ML estimates for real and hypothetical materials (not first-principles results).

ML-r2SCAN predicts that amorphous 30.6La2O3·21.5Sc2O3·34.7SiO2·13.2Ga2O3 (remark: a learned potential made the glass) has a predicted E_gap (incl. tail states) of 4.22 eV.
ML-r2SCAN+D3 gives amorphous As61Te39 (remark: a learned potential made the glass) a predicted bandgap without tail states of 1.06 eV.
ML-HSE06 gives a-Ga37Sb9Te28S26 (remark: a learned potential made the glass) a predicted bandgap without tail states of 2.00 eV.
ML-r2SCAN gives a-Si0.37Al0.35Ta0.28O1.429N0.357 (remark: a learned potential made the glass) a predicted E_gap (incl. tail states) of 2.86 eV.
ML-r2SCAN+D3 predicts that a-Ga19Si11Se70 (remark: a learned potential made the glass) has a predicted bandgap without tail states of 1.65 eV.
ML-r2SCAN gives amorphous 73SiO2·27SrO (remark: a learned potential made the glass) a predicted E_gap (incl. tail states) of 4.31 eV.
ML-r2SCAN+D3 predicts that a-Ge13Si19As40Te20Se8 (remark: a learned potential made the glass) has a predicted bandgap without tail states of 1.29 eV.
ML-HSE06 predicts that amorphous 84.3SiO2·12.4La2O3·3.4TiO2 (remark: a learned potential made the glass) has a predicted E_gap (incl. tail states) of 5.44 eV.
ML-r2SCAN gives a-Si0.82Ti0.18O1.479N0.347 (remark: a learned potential made the glass) a predicted E_gap (incl. tail states) of 2.20 eV.
ML-HSE06 predicts that amorphous Ge22Si6Sb5Te36S31 (remark: a learned potential made the glass) has a predicted bandgap without tail states of 1.75 eV.
ML-r2SCAN predicts that amorphous 50.6SiO2·23.5Al2O3·25.9SrO (remark: a learned potential made the glass) has a predicted E_gap (incl. tail states) of 4.35 eV.
ML-HSE06 predicts that a-Ge11As15Sb37Te17Se20 (remark: a learned potential made the glass) has a predicted bandgap without tail states of 1.37 eV.
ML-r2SCAN gives amorphous 46Al2O3·54SiO2 (remark: a learned potential made the glass) a predicted E_gap (incl. tail states) of 4.43 eV.
ML-HSE06 gives amorphous Si33Sb8S59 (remark: a learned potential made the glass) a predicted bandgap without tail states of 3.04 eV.
ML-HSE06 predicts that amorphous 31.6La2O3·34.2SiO2·34.2MgO (remark: a learned potential made the glass) has a predicted E_gap (incl. tail states) of 5.31 eV.
ML-HSE06 predicts that a-Si0.83Ta0.09Al0.08O1.337N0.446 (remark: a learned potential made the glass) has a predicted E_gap (incl. tail states) of 3.79 eV.
ML-r2SCAN predicts that amorphous 77Ga2O3·23TiO2 (remark: a learned potential made the glass) has a predicted E_gap (incl. tail states) of 3.19 eV.
ML-HSE06 predicts that a-Si0.87Ti0.13O1.31N0.46 (remark: a learned potential made the glass) has a predicted E_gap (incl. tail states) of 3.21 eV.
ML-r2SCAN gives amorphous 25.8Ta2O5·49.1SrO·25.2SiO2 (remark: a learned potential made the glass) a predicted E_gap (incl. tail states) of 4.03 eV.
ML-HSE06 predicts that amorphous Sb70Al30 oxynitride with 37% N (remark: a learned potential made the glass) has a predicted E_gap (incl. tail states) of 2.71 eV.
ML-r2SCAN+D3 predicts that a-Ga8Ge22Si10Te17Se43 (remark: a learned potential made the glass) has a predicted bandgap without tail states of 1.50 eV.
ML-HSE06 predicts that amorphous Ge83Cu10Ti7 oxide (remark: a learned potential made the glass) has a predicted E_gap (incl. tail states) of 4.70 eV.
ML-r2SCAN predicts that amorphous Al66Ta26Si8 oxide (remark: a learned potential made the glass) has a predicted E_gap (incl. tail states) of 3.90 eV.
ML-r2SCAN+D3 gives a-Ga17Ge39S44 (remark: a learned potential made the glass) a predicted bandgap without tail states of 1.57 eV.
ML-HSE06 predicts that a-Ge10As30Se60 (remark: a learned potential made the glass) has a predicted bandgap without tail states of 2.28 eV.
ML-r2SCAN+D3 predicts that a-Al4Sb25Te71 (remark: a learned potential made the glass) has a predicted bandgap without tail states of 0.91 eV.
ML-r2SCAN+D3 gives a-Ge17As14Te59Se10 (remark: a learned potential made the glass) a predicted bandgap without tail states of 1.04 eV.
ML-r2SCAN predicts that amorphous As93Y7 oxynitride with 24% N (remark: a learned potential made the glass) has a predicted E_gap (incl. tail states) of 2.56 eV.
ML-HSE06 gives a-Ga12Sb19Se14S55 (remark: a learned potential made the glass) a predicted bandgap without tail states of 1.84 eV.
ML-HSE06 gives amorphous Y68Sb32 oxynitride with 27% N (remark: a learned potential made the glass) a predicted E_gap (incl. tail states) of 3.23 eV.
ML-HSE06 gives amorphous As82La10Ta8 oxide (remark: a learned potential made the glass) a predicted E_gap (incl. tail states) of 4.52 eV.
ML-r2SCAN predicts that amorphous 34Al2O3·34La2O3·32Ta2O5 (remark: a learned potential made the glass) has a predicted E_gap (incl. tail states) of 4.11 eV.